Machine-learning estimates, not calculations

Q: What does estimated HSE06 give for the C_Zr-Sn_Zr complex in monoclinic ZrO2 (P21/c) (remark: shallow levels aren't counted)?
A: The 0/-2 level relative to the VBM is 3.92 eV.

Task: estimate the ML-predicted HSE06 result for one K atom in an interstitial position paired with the B-on-Si substitution at nearest-neighbour distance in β-Si3N4.
Answer: charge-conserving binding energy for B_Si(-1) + K_i(-1) → B_Si–K_i(-2) -0.11 eV

Task: estimate the ML-estimated HSE06 result for a complex of the O vacancy and the Cr interstitial at nearest-neighbour separation in rutile SnO2.
Answer: binding energy (positive if they attract) (v_O(+2) + Cr_i(+1) → v_O–Cr_i(+3)) 0.1 eV

Q: What does surrogate HSE06 give for a complex of zirconium on a lattice site and a vanadium interstitial in diamond cubic elemental silicon (Fd-3m)?
A: The binding energy (positive if they attract) (between neutral defects) is 0.45 eV.

Task: estimate the ML-predicted HSE06 result for Ga on Cd's site next to Mg on Cd's site in zinc-blende CdTe.
Answer: binding energy for all-neutral constituents 0.06 eV

Task: estimate the ML-estimated HSE06 result for a chlorine atom occupying a sulfur site next to tin replacing a tungsten atom in 2H-WS2.
Answer: binding energy with the Fermi level at the conduction band's bottom 1.06 eV

Task: estimate the ML-estimated HSE06 result for Ca on Ga's site next to Mo on Ga's site in beta-Ga2O3 (C2/m) (remark: shallow levels aren't counted).
Answer: transition level above valence band (+2/+1) 1.76 eV

Q: What does ML-predicted HSE06 give for an extra Cu atom between lattice sites as a nearest neighbour of interstitial F in α-Al2O3 (R-3c)?
A: The complex binding energy for total charge +2 is 0.78 eV.

Q: What does ML-estimated r2SCAN give for As migration by the vacancy mechanism in In2O3 (Ia-3) (bixbyite, on O's site, paired with a vacancy of O, charge +1)?
A: The rate-limiting migration barrier is 2.36 eV.

Q: What does estimated HSE06 give for interstitial Co next to interstitial Li in SiGe, ordered as zinc blende (the real alloy is random) (remark: shallow levels aren't counted)?
A: The +1/0 level relative to the VBM is 1 eV.

Q: What does ML-estimated HSE06 give for Li on Ge's site next to Zn on Ge's site in diamond-cubic Ge (remark: shallow levels aren't counted)?
A: The thermodynamic -1/-2 level above the valence band is 0.2 eV.

Task: estimate the surrogate r2SCAN result for migration of interstitial Pd in ZnSe (F-43m) (zinc-blende, charge 0).
Answer: hopping barrier for long-range diffusion 0.46 eV

Q: What does ML-r2SCAN give for Ar on interstitial sites with charge 0 in GaSb (F-43m) (zinc-blende)?
A: The long-range migration barrier is 0.98 eV.

Q: What does estimated HSE06 give for Nb(Si) diffusing via V(Si) carrying total charge 0 in 4H-SiC?
A: The migration barrier is 5.47 eV.

Q: What does ML-HSE06 give for migration of interstitial Ag in C (Fd-3m) (diamond-cubic, charge +1)?
A: The kinetic barrier to long-range diffusion is 2.38 eV.

Q: What does estimated HSE06 give for the N_O substitutional defect as a nearest neighbour of one W atom in place of a host Zr atom in HfZrO4 (Pc) (an ordered alloy) (remark: shallow levels aren't counted)?
A: The position of the -1/-2 level above the VBM is 5.04 eV.

Q: What does ML-estimated HSE06 give for Re in place of one Zn atom paired with Si in place of one Zn atom in wurtzite ZnO (P63mc) (remark: shallow levels aren't counted)?
A: The thermodynamic charge transition level (+4/+3) from the valence band is 1.22 eV.

Task: estimate the ML-HSE06 result for the I_O-V_Hf pair in HfO2 (Pca21) (remark: shallow levels aren't counted).
Answer: transition level above valence band (-3/-5) 5.85 eV

Task: estimate the surrogate HSE06 result for C on O's site next to In on Ge's site in rutile GeO2 (P42/mnm).
Answer: complex binding energy, C_O(+4) + In_Ge(-1) → C_O–In_Ge(+3) 2.27 eV

Q: What does ML-estimated HSE06 give for Be on Ti's site next to Zn on Ti's site in rutile TiO2 (P42/mnm) (remark: shallow levels aren't counted)?
A: The ε(0/-1) above the valence band maximum is 0.72 eV.

Task: estimate the ML-HSE06 result for an Ag atom occupying a Ga site next to Sn substituting for Ga in wurtzite GaN.
Answer: binding energy (positive if they attract) (Ag_Ga(-2) + Sn_Ga(+1) → Ag_Ga–Sn_Ga(-1)) 0.89 eV

Q: What does ML-HSE06 give for a Te vacancy next to a vacancy on the Te site in zinc-blende ZnTe?
A: The pair binding energy (v_Te(0) + v_Te(0) → v_Te–v_Te(0)) is 0.41 eV.

Q: What does surrogate HSE06 give for an O interstitial beside Fe at a Si site in alpha-quartz SiO2 (remark: shallow levels aren't counted)?
A: The ε(-1/-2) − E_V is 5.11 eV.

Task: estimate the surrogate r2SCAN result for Ti migration by the interstitial mechanism in YOF (R-3m) (rhombohedral, charge +4).
Answer: diffusion barrier 2.24 eV